These notes report only estimates from a machine-learned model of what the named methods would give, not calculations or measurements. Some random noise has been added.

The short answer is that the ML-HSE binding energy (positive if they attract) (between neutral defects) for a pair made of H at an interstitial site and a Cu atom occupying a Ti lattice site (H_i–Cu_Ti) in antiferrodistortive TiSrO3 is 3.4 eV.
The binding energy (positive if they attract) (between neutral defects) obtained with ML-HSE for substitutional Se on the O site neighboring substitutional N on the O site in baddeleyite (zirconia) is about 0.2 eV.
This section concerns a defect pair of an aluminum substitutional on indium and the nitrogen interstitial (Al_In–N_i) in InP, whose association energy (energy cost of separating the pair) for neutral defects in ML-HSE is 0.8 eV.
In ML-HSE, the complex binding energy (positive means attraction) for neutral pair from neutral constituents associated with the silver-titanium pair (Ag_{i}–Ti_{i}) in 2H-WSe2 is 1.0 eV.
The predicted pairing energy for neutral defects (positive if bound) for the Br<sub>C</sub>–Te<sub>C</sub> center in zinc-blende carborundum, using ML-HSE, is -0.7 eV.
We consider Cr at an interstitial site next to a Br atom occupying an O lattice site (Crᵢ–Br_O) in InGaZnO₄ (P2/m, an ordered alloy), for which the ML-HSE association energy for neutral defects (positive = bound) is about -1.2 eV.
For the pairing energy for neutral defects (positive means attraction) for a Cl–Nb defect pair (Cl(As)–Nbᵢ) in zincblende AlAs (F-43m, no. 216), the ML-HSE value is 0.7 eV.
